Surrogate-model predictions

Compound & Space group & Case & Functional & Remark & Result \\
\hline
bixbyite In2O3 & - & N_O-Re_In pair & estimated HSE06 & shallow levels aren't counted & +5/+3 level relative to the VBM 0.31 eV \\
α-quartz SiO2 & P3221 & Be at a Si site next to C replacing a Si atom & ML-HSE06 & shallow levels aren't counted & ε(0/-1) above the valence band maximum 2.31 eV \\